SrMg2Bi2(0001)/CuAl2(101) interface by ML-r2SCAN+rVV10 (remark: this method failed a lab check) => work of separation per unit area 1.20 J/m^2
cubic Au3Bi4Sm3 [I-43d], Pr_Sm, under the most favorable growth conditions for the defect by ML-r2SCAN+rVV10 with HSE06 band edges (remark: further charges may be stable) => ΔHf (EF = E_VBM + Eg/2) -0.01 eV
SiO2 with a Pt3Mg overlayer by ML-r2SCAN meta-GGA (remark: a learned potential made the glass) => unrelaxed work of separation 1.05 J/m^2
monoclinic As2CuMgO7 [C2] by ML-r2SCAN+U => predicted E_gap 2.34 eV
Hf0.6Y0.4O1.8 on 4H-SiC by ML-r2SCAN with hybrid band edges (remark: a learned potential made the glass; this method failed a lab check) => conduction band discontinuity ΔEc (positive if higher in Hf0.6Y0.4O1.8) 0.59 eV
TiSb2 deposited on InGaP2(001) by ML-r2SCAN meta-GGA => interfacial energy per unit area (γ_int) 0.70 J/m^2
Au [Fm-3m], dilute Zn solute by ML-r2SCAN meta-GGA => solution energy referenced to the solute's elemental chemical potential -0.53 eV
silicon-tellurium-sulfur glass (21 at.% Si, 13 at.% Te and 66 at.% S) by ML-HSE06 hybrid DFT (remark: a learned potential made the glass) => predicted band gap (tail states excluded) 2.57 eV
Cd(0001) on top of polar orthorhombic hafnia-type HfO2(100) by ML-r2SCAN+rVV10 (remark: this method failed a lab check) => interface separation energy 0.49 J/m^2
silicon-arsenic-antimony-tellurium glass (51 at.% Si, 8 at.% As, 9 at.% Sb and 32 at.% Te) by ML-r2SCAN+rVV10 (remark: a learned potential made the glass) => formation energy E_f 0.09 eV atom⁻¹
1L SnSe on a PdTe2 electrode by ML-r2SCAN+rVV10 with HSE06 band edges (remark: this method failed a lab check) => Schottky barrier to the conduction band 1.09 eV
TaHf on amorphous ZrO2 by ML-r2SCAN meta-GGA (remark: a learned potential made the glass; this method failed a lab check) => effective work function (EWF) 3.77 eV